Fm-3m TaN(100) on P63/mmc Ti3Al(0001)
functional: ML-r2SCAN+rVV10
ΔΦ (TaN relative to Ti3Al): -1.28 eV

P63/mmc NiAs(10-11) on Fddd TiGe2(111)
functional: ML-r2SCAN+rVV10
ΔΦ (NiAs relative to TiGe2): 0.31 eV

film of Pd(111) on AlB2(10-11), lattice match 4
functional: ML-r2SCAN+rVV10
ΔΦ (Pd relative to AlB2): 0.99 eV

film of Pt(100) on RuO2(100)
functional: ML-r2SCAN+rVV10
ΔΦ (Pt relative to RuO2): -0.02 eV

film of TiGe2(010) on Ti2Se(100)
functional: ML-r2SCAN+rVV10
ΔΦ (TiGe2 relative to Ti2Se): 0.69 eV

film of Nb(110) on Ta2Ni(211), lattice match 2
functional: ML-r2SCAN+rVV10
ΔΦ (Nb relative to Ta2Ni): 0.30 eV

film of Al(111) on MoSi2(001)
functional: ML-r2SCAN+rVV10
ΔΦ (Al relative to MoSi2): -0.48 eV

film of HfIr3(100) on PaAs(100)
functional: ML-r2SCAN+rVV10
ΔΦ (HfIr3 relative to PaAs): 1.87 eV

film of LaB6(111) on Ta2C(0001)
functional: ML-r2SCAN+rVV10
ΔΦ (LaB6 relative to Ta2C): -1.10 eV

Pnma MoGe2(001) on Pnnm NiSb2(101)
functional: ML-r2SCAN+rVV10
ΔΦ (MoGe2 relative to NiSb2): -0.45 eV

film of AuZn(100) on Pt3Ge2(100)
functional: ML-r2SCAN+rVV10
ΔΦ (AuZn relative to Pt3Ge2): -0.64 eV

film of TbZn(110) on Ba2Nb5O9(001)
functional: ML-r2SCAN+rVV10
ΔΦ (TbZn relative to Ba2Nb5O9): 0.51 eV